According to ML-DFT (r2SCAN), a-SiO2/(Ge,Ga)O_x/a-HfO2 (Ge:Ga = 75:25 in the interlayer) (remark: a learned potential made the glass; this method failed a lab check; the HfO2 is largely crystalline) has a threshold shift of -0.006 V.

According to ML-hybrid DFT (HSE06), substitutional manganese on the oxygen site in As3BiO6 in P-3, trigonal (remark: further charges may be stable) has a transition level above valence band (+1/0) of 1.85 eV.

According to ML-r²SCAN+rVV10, Mg2PbSe4 in Pnma, orthorhombic has a formation energy of -0.94 eV per atom.

At the ML-hybrid DFT (HSE06) level, Zn2Fe2Tc2O9 in P-3c1 shows an electronic permittivity of 6.01.

At the ML-r²SCAN+rVV10 with HSE06 band edges level, an orthorhombic Cu2GeTe3(010)/tetragonal CuGaSe2(101) Schottky contact (remark: this method failed a lab check) shows an electron barrier of 0.66 eV.

At the ML-r²SCAN+rVV10 with HSE06 band edges level, an orthorhombic SrNbO3(101)/tetragonal LaCuOSe(102) Schottky contact (remark: this method failed a lab check) shows an electron barrier of 0.85 eV.

According to ML-RPBE, the (105) surface of BiHfMn2Rh4 in I4/mmm, tetragonal has an adsorption energy of O by RPBE of -0.48 eV.

At the ML-DFT (r2SCAN) level, crystalline W3TaN4 on amorphous HfO2 (remark: a learned potential made the glass; this method failed a lab check) shows an effective work function of 4.75 eV.

According to an ML model of a learned potential, amorphous As62La38 oxynitride with 24% N has a density of 5.08 g/cm³.

At the ML-r²SCAN+rVV10 level, Li8Fe7Si6O27 in Imma shows a bulk modulus of 131 GPa.

At the ML-r²SCAN+rVV10 level, C32H40N2O4 in P1, triclinic (remark: without LO-TO splitting) shows a highest zone-center phonon frequency of 3240 cm⁻¹.

At the ML-r²SCAN+rVV10 with HSE06 band edges level, an orthorhombic Ni2Ge(100)/hexagonal AlN(10-10) Schottky contact (remark: this method failed a lab check) shows an electron barrier of 3.12 eV.

At the ML-DFT (r2SCAN) level, AlGa4Mn2Ni8Si in Amm2, orthorhombic shows a formation energy of -0.40 eV per atom.

According to ML-DFT (r2SCAN), the (101) surface of C3Mn2Ta2 in C2/m, monoclinic has a work function of 3.96 eV.

According to ML-r²SCAN with HSE06's shift, Al0.29Si0.26Ca0.25Zr0.2O1.605 glass (remark: a learned potential made the glass; this method failed a lab check) has an estimated Tauc gap of 5.73 eV.

According to ML-r²SCAN+rVV10 with HSE06 band edges, a L21 Co2FeAl(100)/tetragonal Ba2SnO4(001) Schottky contact (remark: this method failed a lab check) has an electron barrier of 0.74 eV.

According to ML-r²SCAN+rVV10, monolayer ZrSe2 on PtTe has a unrelaxed work of separation of 0.30 J/m².

At the ML-DFT (r2SCAN) level, Al2GeSiTe6 in Cc, monoclinic shows a hole mass of 1.27 m_e.

According to ML-r²SCAN with HSE06's shift, amorphous As52Ge19Se29 (remark: a learned potential made the glass; this method failed a lab check) has an estimated Tauc gap of 1.02 eV.

According to ML-r²SCAN+rVV10 with HSE06 band edges, the ferroelectric orthorhombic HfO2(100)/hexagonal MoSe2(0001) interface, lattice match 2 has a valence offset (film less substrate) of -3.00 eV.

According to ML-r²SCAN+rVV10, the (10-10) surface of FeLa3MnSe7 in P6_3, hexagonal has an ionization potential of 5.14 eV.

At the ML-r²SCAN+rVV10 with HSE06 band edges level, the α-BaCu2S2(100)/sillenite Bi12GeO20(100) interface shows a valence offset (film less substrate) of 2.10 eV.

According to ML-r²SCAN with hybrid band edges, the amorphous Hg0.6Ta0.4O1.6/GaN interface (remark: a learned potential made the glass; this method failed a lab check) has an electron barrier of 0.03 eV.

According to ML-DFT (r2SCAN), a neutral O vacancy in La7YV17O39 in R-3m (O-rich) has a formation energy of 5.30 eV.

According to ML-r²SCAN+rVV10, Ba3Ca5Te8 in R-3m, rhombohedral (evaluated at temperature T = 300 K) has an isotopically pure lattice thermal conductivity of 4.1 W/(m K).

At the ML-DFT (r2SCAN) level, Au2Fr2Pd3Sn3Th3 in F-43m, cubic shows a mean electron effective mass of 0.51 electron masses.

According to ML-hybrid DFT (HSE06), I4LiMo in C2/m, monoclinic has an estimated band gap of 2.02 eV.

At the ML-HSE06+D3 level, La2O7S2 in Imm2, orthorhombic shows a formation energy of -2.51 eV per atom.

At the ML-DFT (r2SCAN) level, Al4Ca5Rh15Si6 in Pbam, orthorhombic shows a bulk modulus of 155 GPa.

According to ML-GW (G0W0@HSE06), Bi2CdO6 in Pnnm, orthorhombic has an estimated band gap of 1.24 eV.

At the ML-DFT (r2SCAN) level, the (11-22) surface of CaO2Sr in P3_121, trigonal shows a surface energy of 0.99 J/m².

According to ML-DFT (r2SCAN), aluminum silicon lanthanum oxynitride glass (Si/(Al+Si+La) = 0.4, La/(Al+Si+La) = 0.07, N/(N+O) = 0.35) (remark: a learned potential made the glass) has a formation energy of -2.38 eV/atom.